Estimates from a network trained on simulations for real and hypothetical materials:

ML-r2SCAN run on orthorhombic LiYbSiO₄ (space group #62), temperature: 300 K finished: lattice thermal conductivity at a grain size of 100 nm = 2.5 W m-1 K-1
ML-r2SCAN run on Na3ErV2O8 (space group P-3m1) finished: Poisson's ratio ν = 0.29
ML-r²SCAN+rVV10 with HSE06 band edges run on ZrN(100) deposited on YPO₄(100) (remark: this method failed a lab check) finished: barrier height Φ_Bp = 5.8 eV
ML-r2SCAN run on trigonal Ti₃Ga₁₄Co₃Si₃B (space group #156) finished: maximum plasma frequency = 3.7 eV
ML-r2SCAN run on rhombohedral Mg-Rh-Pd compound Mg₁₂RhPd₆ (space group #148) finished: N(E_F) = 0.36 per eV per atom
ML-r2SCAN run on Na2BiF5 (space group Pnma) finished: elastic tensor component C44 = 23 GPa
ML-r2SCAN run on trigonal Zr₁₀Fe₆O (zirconium iron oxide) (space group #162) finished: logarithmic volume derivative of the magnetic moment = 2.3
ML-HSE06 with spin–orbit coupling run on Al0.5Ga0.5As0.3125Sb0.6875/GaAs0.375Sb0.625 on InAs0.5P0.5(001) finished: predicted energy gap of Al₀.₅Ga₀.₅As₀.₃₁₂₅Sb₀.₆₈₇₅ = 1.3 eV
ML-r2SCAN run on rhombohedral V-Pd-Al compound VPd₂Al₄ (space group #166) finished: logarithmic volume derivative of the magnetic moment = 1.1
ML-r2SCAN run on Au2ZnIn (space group P4/mmm) finished: DOS(E_F) (with SOC) = 0.26 per eV per atom
ML-r²SCAN+rVV10 shifted to the HSE06 gap run on tetragonal NaSr₂BiO (sodium strontium bismuth oxide) (space group #123) finished: index of refraction at 589 nm for light polarized perpendicular to the c-axis = 3.2
ML-r²SCAN shifted to the HSE06 gap with spin–orbit coupling run on triclinic Ac₂BiAu₃S₃Cl₂F₄ (space group #1) finished: predicted offset of the absorption onset above the band gap = 0.22 eV
ML-r2SCAN run on tetragonal Au-Zr-Cr compound AuZrCr (space group #129) finished: N(E_F) = 0.44 per eV per atom
ML-r2SCAN run on orthorhombic Zr-Ta-Os compound Zr₅TaOs₄ (space group #59) finished: predicted electronic band gap E_g with SOC included = 0.0 eV
ML-r²SCAN+rVV10 run on monoclinic C₂₀H₃₀Al (space group #5) finished: valence-band separation E_v1 − E_v2 = 0.40 eV
ML-r²SCAN+rVV10 with HSE06 band edges run on TaAs(001) deposited on AgAlSe₂(101) (remark: this method failed a lab check) finished: barrier height Φ_Bp = 1.5 eV